Surrogate-model predictions for real and hypothetical materials (not simulated directly)

Formula, Functional, Remark, Threshold shift [V]
amorphous SiO2/HfO2 gate stack with 75% B–25% Tb oxide dipole layer, ML-r²SCAN, a learned potential made the glass; this method failed a lab check; the HfO2 is largely crystalline, -0.23
amorphous SiO2/HfO2 gate stack with 75% Zr–25% Sm oxide dipole layer, ML-r²SCAN, a learned potential made the glass; this method failed a lab check; the HfO2 is largely crystalline, -0.19
amorphous SiO2/HfO2 gate stack with 50% W–50% V oxide dipole layer, ML-r²SCAN, a learned potential made the glass; this method failed a lab check; the HfO2 is largely crystalline, -0.22
amorphous SiO2/HfO2 with an oxide layer of 75% Cs and 25% Eu, ML-r²SCAN, a learned potential made the glass; this method failed a lab check; the HfO2 is largely crystalline, -1.87
amorphous SiO2/HfO2 gate stack with 75% Ti–25% V oxide dipole layer, ML-r²SCAN, a learned potential made the glass; this method failed a lab check; the HfO2 is largely crystalline, -0.17
amorphous SiO2/HfO2 gate stack with 75% Pm–25% C oxide dipole layer, ML-r²SCAN, a learned potential made the glass; this method failed a lab check; the HfO2 is largely crystalline, -0.51
amorphous SiO2/HfO2 gate stack with 75% V–25% Y oxide dipole layer, ML-r²SCAN, a learned potential made the glass; this method failed a lab check; the HfO2 is largely crystalline, -0.22
amorphous SiO2/HfO2 gate stack with 75% Zr–25% Ti oxide dipole layer, ML-r²SCAN, a learned potential made the glass; this method failed a lab check; the HfO2 is largely crystalline, -0.06
amorphous SiO2/HfO2 with an oxide layer of 50% Ta and 50% Zr, ML-r²SCAN, a learned potential made the glass; this method failed a lab check; the HfO2 is largely crystalline, -0.12
amorphous SiO2/HfO2 with an oxide layer of 50% Al and 50% Pr, ML-r²SCAN, a learned potential made the glass; this method failed a lab check; the HfO2 is largely crystalline, -0.33
amorphous SiO2/HfO2 gate stack with 75% Zr–25% Ba oxide dipole layer, ML-r²SCAN, a learned potential made the glass; this method failed a lab check; the HfO2 is largely crystalline, -0.53
amorphous SiO2/HfO2 gate stack with 75% Ta–25% C oxide dipole layer, ML-r²SCAN, a learned potential made the glass; this method failed a lab check; the HfO2 is largely crystalline, -0.32